formula	space group	functional	result
cubic YH2(111) covered by orthorhombic Cu3Sn(100)	-	ML-r2SCAN+rVV10	shortest film–substrate distance 1.93 Å
C18H18N4O8Te2Zn	#2	ML-r2SCAN + spin-orbit coupling	valence-band spin splitting 0.00 meV
Sr2Fe6CuNi3	#194	ML-r2SCAN meta-GGA	reflectance (λ = 450 nm) 52.5 %
P63mc BeO(11-20) on Fm-3m Na2O(110)	-	ML-r2SCAN+rVV10	potential step due to the interface dipole 2.40 eV
Nb2U3Sn	#194	ML-r2SCAN meta-GGA	Fermi-level density of states 1.16 per eV per atom
CaIn2Te4	P4/nbm	ML-r2SCAN+rVV10	hole mass parallel to the c-axis 0.78 m_e
GdPt3B2	#191	ML-r2SCAN meta-GGA	ε″ (interband, 5 eV) 8.24
Tl3Bi3US8	#166	ML-r2SCAN+rVV10	electron mass parallel to the c-axis 0.56 m_e